Neither calculated nor measured, every value below is a machine-learned model's estimate of what the named method would find. Some random noise has been added.

Question: For Co substituting for Sn next to F at a site normally held by O in rutile SnO2, what is the pair binding strength (energy by which the neutral pair lies below its separate neutral constituents) in estimated HSE06? Answer: 2.5 eV.
When the Pt_i defect at the V3Ge/Si(001) interface (remark: an idealized interface) is treated with estimated r2SCAN, the interface segregation energy (lowest-energy interface site minus semiconductor bulk site) is -2.7 eV.
We report the estimated r2SCAN+rVV10 interfacial work of separation for the interface between Ag(001) and HfC(001) (rock salt structure) containing P at 0.38 monolayer coverage (remark: this method has passed no lab check, and failed one on pairs that react) as 1.18 J/m².
System: the Fe interstitial and the Fe_i defect side by side in monoclinic HfO2; functional: estimated HSE06; pair dissociation energy (energy needed to split the neutral pair into isolated neutral defects): about 1.3 eV.
According to estimated HSE06, the binding energy (cost of moving the two defects far apart, all species neutral) for an interstitial Mo atom as a nearest neighbour of the Br-on-Se substitution in bulk 2H-WSe2 equals 0.8 eV.
The minimum segregation energy (interface minus semiconductor interior, at the most favourable site) that estimated r2SCAN assigns to Ni at an interstitial site at the junction of WNi4 and Si(110) (remark: an idealized interface) is -1.6 eV.
Here the dopant segregation energy (positive if the dopant prefers the semiconductor interior to every interface site) for an interface between Ti2Ga3 (relaxed from COD 1522704) and Si(111) containing the Ni_i defect (remark: an idealized interface) is given by estimated r2SCAN as -1.69 eV.
The work of adhesion (energy per area to part the interface into relaxed surfaces, leaving the impurity where the energy is lower) for an overlayer of Pb(111) on Hf-ended aluminium diboride-type HfB2(0001) with S at an areal density of 13.1 nm^-2 at the buried interface (remark: this method has passed no lab check, and failed one on pairs that react), according to estimated r2SCAN+rVV10, is about 1.2 J/m².
Turning to the Ba-on-Ga substitution immediately neighbouring an interstitial Al atom in zinc-blende GaP, the estimated HSE06 pairing energy (isolated neutral defects minus neutral pair, positive if bound) amounts to 2.8 eV.
Estimated r2SCAN predicts the segregation energy (dopant energy at the best interface site minus that inside the semiconductor) for Ga at a site normally held by Si where Nb3Ge meets Si(111) (remark: an idealized interface) to be -1.1 eV.
Turning to F at an interstitial site in the interfacial region of amorphous Ta0.7La0.3O2.2/Si(001) (remark: an idealized interface; a learned potential made the glass), the estimated r2SCAN minimum segregation energy (interface minus semiconductor interior, at the most favourable site) amounts to about -2.28 eV.
Going by estimated HSE06, the pairing energy (isolated neutral defects minus neutral pair, positive if bound) for the Cu_i defect and Sb on a host lattice site on neighbouring sites in silicon should be -0.10 eV.
The bulk-to-interface segregation energy that estimated r2SCAN assigns to interstitial vanadium at the interface of Si(001) with an overlayer of Zr5Ge3 (Mn5Si3 type) (remark: an idealized interface) is -2.54 eV.
If you need the defect-pair binding energy (all species neutral, positive for attraction) for Y2O3 containing an extra vanadium atom between lattice sites and substitutional Ge on the Y site as nearest neighbours, estimated HSE06 gives about 2.0 eV.
When a pair of adjacent defects in SiO2 comprising one Cr atom in place of a host Si atom and the Li interstitial is treated with estimated HSE06, the pair dissociation energy (energy needed to split the neutral pair into isolated neutral defects) is 5.17 eV.
For a single Al vacancy immediately neighbouring one Bi atom in place of a host As atom in AlAs (F-43m) (remark: all defects neutral), the defect-defect binding energy at the estimated HSE06 level of theory is 1.1 eV.
We consider one Ta atom in an interstitial position in the interfacial region of Ni2Si (Co2Si type)/Ge(111) (remark: an idealized interface), for which the estimated r2SCAN best-site segregation energy is -2.4 eV.
